Machine-learning estimates for possibly hypothetical materials.

Ge/Si0.375Ge0.625 on In0.25Ga0.75As(110) / ML-HSE06 + SOC (remark: this method failed a lab check) / hole barrier from the first layer into the second: 0.22 eV
In0.4375Ga0.5625As/InP interface on a (001) GaP0.625Sb0.375 substrate / ML-HSE06 + SOC (remark: this method failed a lab check) / hole barrier from the first layer into the second: 0.45 eV
Al0.4375Ga0.5625Sb/GaAs0.1875Sb0.8125 interface on a (001) GaSb substrate / ML-HSE06 + SOC (remark: this method failed a lab check) / hole barrier from the first layer into the second: -0.17 eV
In0.875Al0.125As0.9375P0.0625/Al0.125Ga0.875As0.4375Sb0.5625 on In0.75Al0.25As(001) / ML-HSE06 + SOC (remark: this method failed a lab check) / hole barrier from the first layer into the second: -0.44 eV